Learned estimates of DFT results for materials that may not exist (not simulated directly):

magnesium zinc oxide MgZnO₂ in No. 166, (011̄2) facet by ML-r²SCAN → ionization energy 5.95 eV
GaNaGeS₄ in No. 82, (110) facet by ML-r²SCAN → ionization energy 6.23 eV